Formula  Space group  Functional  Electron Fröhlich coupling constant
AgPSe3  C2/m  ML-DFT (r2SCAN)  0.59
CaSnF₆  #148  ML-DFT (r2SCAN)  4.6
Sr₂ScNbN₄  #31  ML-DFT (r2SCAN)  1.71
YOI  P4/nmm  ML-r²SCAN+rVV10 and r²SCAN  3.8